Neural-network predictions for known or invented materials.

When amorphous GeTe2S2 is calculated with ML-r2SCAN (remark: a learned potential made the glass), the static dielectric constant ε0 is 13.8.
We ran ML-r2SCAN on amorphous Si20.6Hf11.5Al7.5O30.2N30.2 (remark: a learned potential made the glass) and found that its static dielectric constant ε0 is 11.4.
We ran ML-r2SCAN on amorphous B-Si-P-O (cation ratio B:Si:P = 54:33:13) (remark: a learned potential made the glass) and found that its static dielectric constant ε0 is 3.77.
We ran ML-r2SCAN on amorphous zirconium-nitrogen (57 at.% Zr and 43 at.% N, 2.738 g/cc) (remark: a learned potential made the glass) and found that its static dielectric constant ε0 is 17.9.